Machine-learning estimates, not calculations

| Formula | System | Method | Remark | Location of ε(-1/-2) above the valence band edge [eV] |
|---|---|---|---|---|
| monoclinic HfO2 | Ni atom occupying a Hf site paired with interstitial Cu | ML-predicted HSE06 | shallow levels aren't counted | 4.76 |